* CaMg3F6 (R3m): ML-r²SCAN+rVV10 energy of formation -3.57 eV per atom
* amorphous aluminum hafnium silicon oxynitride (Hf/(Al+Hf+Si) = 0.32, Si/(Al+Hf+Si) = 0.12, N/(N+O) = 0.13): ML-r²SCAN (remark: a learned potential made the glass) static dielectric constant 11.8
* Mg2TiBi2S4O3 (P-1): ML-r²SCAN, quasi-harmonic to first order mean linear thermal expansion at 300 K by r2SCAN 14.9 10⁻⁶/K
* Mg2CdSe3 (Cc), V_Se defect, in the growth that favours it most: ML-r²SCAN+rVV10 with HSE06 band edges (remark: further charges may be stable) formation energy with Fermi level in mid gap 2.04 eV